Properties predicted by machine learning for possibly hypothetical materials (not simulated directly).

Ir₁₀La₂KCsGe₄ in P4/mmm, No. 123 by ML-r2SCAN => net magnetic moment μ 0.000 Bohr magnetons per atom